Estimates from a network trained on simulations for possibly hypothetical materials:

Calculations on Pm-3m Ca3SnO(100) on Pm-3m KMnF3(100) with ML-r2SCAN+rVV10 with HSE06 band edges yield a valence offset (film less substrate) of 4.27 eV.